| Formula | Symmetry | Theory | B$_0$ [GPa] |
|---|---|---|---|
| Nb$_6$Zn$_5$FeGeMo$_9$ | Cmmm | ML-r2SCAN meta-GGA | 197 |
| intermetallic La$_3$NiSn$_3$ | C2/m | ML-GGA-PBEsol | 65 |
| Ba$_3$Ag$_2$Mg$_2$P$_4$ (barium silver magnesium phosphide) | P$\bar{3}$m1 | ML-r2SCAN+rVV10 | 57 |
| intermetallic Zr$_3$Ti$_2$Ni$_3$ | P4/mmm | ML-r2SCAN meta-GGA | 134 |
| Ca2BeNb3Ni3P7 | P-43m | ML-r2SCAN meta-GGA | 117 |
| EuThSi$_8$ (europium thorium silicide) | I4$_1$/amd | ML-r2SCAN meta-GGA | 88 |
| MnRh7S14 | I-43m | ML-GGA-PBEsol | 108 |
| LiZn$_2$GaO$_4$ (lithium zinc gallium oxide) | Cm | ML-r2SCAN meta-GGA | 125 |
| SrSbCTeF | P$\bar{1}$ | ML-r2SCAN+rVV10 | 31.9 |
| Sr$_{16}$CrSi$_7$O$_{32}$ | P1 | ML-r2SCAN meta-GGA | 90 |
| CaIrB (calcium iridium boride) | Cmce | ML-r2SCAN meta-GGA | 111 |
| intermetallic Ta$_8$Ti$_4$Fe$_9$Ru$_3$ | Cmme | ML-r2SCAN meta-GGA | 216 |
| Pr$_2$CoC (praseodymium cobalt carbide) | Immm | ML-r2SCAN meta-GGA | 54 |
| BaCuP$_2$O$_7$ | P$\bar{1}$ | ML-r2SCAN+U | 64 |
| intermetallic CaSn$_4$ | P4$_2$/mmc | ML-r2SCAN meta-GGA | 45.6 |
| Sc4CaN5 | I4/mmm | ML-r2SCAN+rVV10 | 183 |